rutile-type IrO2(100)/palmierite-type Sr3V2O8(0001) Schottky contact
functional: ML-r2SCAN+rVV10 with HSE06 band edges
remark: this method failed a lab check
Schottky barrier Φp: 1.5 eV

orthorhombic RuB2(110)/hexagonal Si3N4(11-20) Schottky contact
functional: ML-r2SCAN+rVV10 with HSE06 band edges
remark: this method failed a lab check
Schottky barrier Φp: 2.2 eV

cubic TiC(100)/defect chalcopyrite ZnIn2Te4(100) Schottky contact
functional: ML-r2SCAN+rVV10 with HSE06 band edges
remark: this method failed a lab check
Schottky barrier Φp: 0.9 eV

monoclinic MoTe2(001)/orthorhombic Sc2Te3(001) Schottky contact
functional: ML-r2SCAN+rVV10 with HSE06 band edges
remark: this method failed a lab check
Schottky barrier Φp: -0.1 eV

orthorhombic FeAl3Si2(001)/rhombohedral LiTaO3(11-20) Schottky contact
functional: ML-r2SCAN+rVV10 with HSE06 band edges
remark: this method failed a lab check
Schottky barrier Φp: 4.7 eV

hexagonal Zn(0001)/orthorhombic RuGa2(111) Schottky contact, lattice match 2
functional: ML-r2SCAN+rVV10 with HSE06 band edges
remark: this method failed a lab check
Schottky barrier Φp: -0.2 eV

P6/mmm NbAu2(10-10) on Fm-3m BaO(100)
functional: ML-r2SCAN+rVV10 with HSE06 band edges
remark: this method failed a lab check
Schottky barrier Φp: 3.2 eV

hexagonal MoP(10-10)/orthorhombic Rb2P3(111) Schottky contact
functional: ML-r2SCAN+rVV10 with HSE06 band edges
remark: this method failed a lab check
Schottky barrier Φp: 0.2 eV

cubic LaRu2(100)/CaBe2P2(0001) [P-3m1] Schottky contact
functional: ML-r2SCAN+rVV10 with HSE06 band edges
remark: this method failed a lab check
Schottky barrier Φp: 0.8 eV

cubic ThN(100)/BaCa2P2(0001) [P-3m1] Schottky contact
functional: ML-r2SCAN+rVV10 with HSE06 band edges
remark: this method failed a lab check
Schottky barrier Φp: 2.0 eV

hexagonal Sc5Ge3(0001)/trirutile ZnSb2O6(100) Schottky contact
functional: ML-r2SCAN+rVV10 with HSE06 band edges
remark: this method failed a lab check
Schottky barrier Φp: 3.3 eV

Im-3m Fe(110) on P-3m1 Ge2As2Te5(0001)
functional: ML-r2SCAN+rVV10 with HSE06 band edges
remark: this method failed a lab check
Schottky barrier Φp: 0.4 eV

3C-Ag(110)/hexagonal SrAgP(10-10) Schottky contact
functional: ML-r2SCAN+rVV10 with HSE06 band edges
remark: this method failed a lab check
Schottky barrier Φp: -0.1 eV

cubic YMg(100)/cubic CaS(100) Schottky contact
functional: ML-r2SCAN+rVV10 with HSE06 band edges
remark: this method failed a lab check
Schottky barrier Φp: 3.1 eV

tetragonal Pt2Si(100)/PbFCl-type LaSF(001) Schottky contact, lattice match 2
functional: ML-r2SCAN+rVV10 with HSE06 band edges
remark: this method failed a lab check
Schottky barrier Φp: 2.3 eV

orthorhombic Pd3B(001)/orthorhombic SrHfO3(001) Schottky contact
functional: ML-r2SCAN+rVV10 with HSE06 band edges
remark: this method failed a lab check
Schottky barrier Φp: 3.5 eV